Estimates, from a fitted model

# ML-estimated volume per atom [Å³]; ML-estimated compression modulus [GPa]; ML-estimated thermal conductivity [W/(cm K)]
GaC<sub>3</sub>NS<sub>2</sub>Cl<sub>5</sub>: 23.1 9.6 0.0119
Sc<sub>21</sub>In<sub>4</sub>K<sub>12</sub>: 34.6 24.2 0.0166
Rb<sub>2</sub>TeBr<sub>4</sub>H<sub>2</sub>O<sub>2</sub>: 25.4 12.3 0.00468
TlC<sub>6</sub>O<sub>7</sub>Br<sub>3</sub>H<sub>2</sub>: 15.83 11.7 0.0136
Nb2Fe3O8: 11.23 151 0.0249
KLuH<sub>2</sub>C<sub>2</sub>SO<sub>9</sub>: 12.35 36.9 0.0152
NaTaI₂OF₆: 19.09 21.6 0.0075
In2Ni: 18.86 94 1.01